Estimated by a model fitted to DFT

compound  functional  remark  W$_{sep}$ [J/m2]
MoN (10-10)/HoTl (100)  surrogate r2SCAN+rVV10  -  3.6
NbRu (101)/Ru$_{7}$B$_{3}$ (10-10)  surrogate r2SCAN+rVV10  -  5.3
GdSb (100)/TaN (11-20) [P-62m]  surrogate r2SCAN+rVV10  -  1.9
P63/mmc K3Bi(0001) on Fm-3m PbF2(111)  surrogate r2SCAN+rVV10  -  0.4
Cu (111)/Li$_{2}$CN$_{2}$ (101)  surrogate r2SCAN+rVV10  this method failed a lab check: work of separation  0.6
rhombohedral MoS$_{2}$ (0001)/La$_{2}$Si$_{2}$O$_{7}$ (011)  surrogate r2SCAN+rVV10  -  0.3
Au (111)/Ba$_{2}$Nb$_{5}$O$_{9}$ (001)  surrogate r2SCAN+rVV10  -  1.6
Cr$_{2}$AlC (0001)/Cs$_{2}$PbCl$_{6}$ (110)  surrogate r2SCAN+rVV10  this method failed a lab check: work of separation  1.9
PdGe (011)/Tl (10-10)  surrogate r2SCAN+rVV10  -  1.5
Zr$_{2}$Si (101)/Hf$_{2}$Si (101)  surrogate r2SCAN+rVV10  -  4.8
MgB$_{2}$ (10-10)/CoSi (111)  surrogate r2SCAN+rVV10  -  4.1
P6/mmm ZrB2(11-20) on P21/c La2Si2O7(001)  surrogate r2SCAN+rVV10  this method failed a lab check: work of separation  1.6
P63mc ZnO(0001)A on Fm-3m RbCl(100)  surrogate r2SCAN+rVV10  -  0.5
Pm-3m YbHg(100) on P-3m1 HfTe2(0001)  surrogate r2SCAN+rVV10  -  1.5
NbIr$_{3}$ (110)/AlSb (110)  surrogate r2SCAN+rVV10  this method failed a lab check: work of separation  3.3
Cr$_{3}$C$_{2}$ (001)/TlErS$_{2}$ (0001)  surrogate r2SCAN+rVV10  this method failed a lab check: work of separation  0.9